cubic NaCl (100)/hexagonal GaS (0001) heterostructure; ML-r²SCAN+rVV10 with HSE06 band edges; valence band lineup (film measured from the substrate): -1.50 eV